1. C₅H₁₁IBr₂OS (P1̄, triclinic): ML-r2SCAN+rVV10 effective hole mass 6.0 m_0